NaBC (No. 216) by ML-HSE06 hybrid DFT => predicted bandgap 1.40 eV
LaSm7Te4O8 (No. 164) by ML-r2SCAN meta-GGA (remark: without LO-TO splitting) => ω_max(Γ) 537 cm^-1
CuZn(110) on top of TiO2(100) (rutile type) by ML-r2SCAN+rVV10 (remark: this method failed a lab check) => work of separation W_sep 0.62 J m⁻²
KIrSe2 (No. 166) by ML-r2SCAN meta-GGA => G-modulus 36.5 GPa
ordered CdTe0.75S0.25 (No. 63) by ML-r2SCAN and r2SCAN+rVV10 => static relative permittivity 10.7
MgZn17P4Se4S8 (No. 14) by ML-r2SCAN+rVV10, with PBEsol+U's ε∞ => static relative permittivity 12.8
amorphous Ge12Cd9Se26Te53 by ML-r2SCAN+rVV10 (remark: a learned potential made the glass) => formation energy E_f -0.06 eV atom⁻¹
Ca6SiGeS2 (Pban), Ca and Si on each other's sites, charge: 0 by ML-r2SCAN meta-GGA => energy required to interchange two atoms on nearby lattice sites 5.16 eV
lanthanum metal (No. 194), Mo in dilute solid solution by ML-r2SCAN meta-GGA => dissolution energy from the elemental solute 1.47 eV
TiFeCoIn (No. 216) by ML-r2SCAN meta-GGA => ΔH_f -0.07 eV atom⁻¹
HfZrS2 (R-3m) by ML-r2SCAN+rVV10 => ΔH_f -1.56 eV atom⁻¹
burnt lime(001) (No. 8), from the bulk band edges by ML-r2SCAN+rVV10 => VBM depth below vacuum 4.14 eV
Fe4S3O3 (No. 223) by ML-r2SCAN+rVV10 => G-modulus 20.6 GPa
Yb on c-BN(001) by ML-r2SCAN with HSE06 band edges (remark: this method failed a lab check) => E_c − E_F at the interface 3.42 eV
ErS contact on Ga2AsP(110) by ML-r2SCAN meta-GGA => interface energy per unit area 0.35 J m⁻²
amorphous Al54Si46 oxynitride with 32% N by an ML model of a learned potential => density (d) 2.81 g cm⁻³
Na3Al5N6 (No. 160) by ML-HSE06 hybrid DFT => predicted bandgap 3.01 eV
CuZn3InS5 (No. 8) by ML-r2SCAN meta-GGA => m_h 1.01 m₀
Ag3NbO4 (P2/c), (10-1) surface, from the bulk band edges by ML-r2SCAN meta-GGA => VBM depth below vacuum 5.56 eV
Ni(111) on top of ilmenite-type MgTiO3(10−14) by ML-r2SCAN+rVV10 with HSE06 band edges => E_c − E_F at the interface 1.27 eV
Ta2O3(SeO3)2 (No. 5) by ML-r2SCAN meta-GGA => bulk modulus 54 GPa
Li2AgCuS2 (No. 72) by ML-r2SCAN meta-GGA => m_h 0.90 m₀
Ca3Ga6WN2O25 (No. 2) by ML-r2SCAN+rVV10 => ΔH_f -1.71 eV atom⁻¹
SrGe2As2 (No. 105), V_As defect by ML-DD-RSH-CAM (remark: further charges may be stable) => (0/−1) acceptor level above the valence band 0.16 eV